# Values estimated by a neural network for known or invented materials (not simulated directly)

ML-r2SCAN+rVV10 shifted to the HSE06 gap run on MoTcBr7 (P2/c) finished: lowest photon energy with direct absorption coefficient α_dir ≥ 1 μm⁻¹ = 1.78 eV
ML-r2SCAN shifted to the HSE06 gap run on GdIn3O6 (Ia-3) finished: lowest photon energy with direct absorption coefficient α_dir ≥ 1 μm⁻¹ = 3.55 eV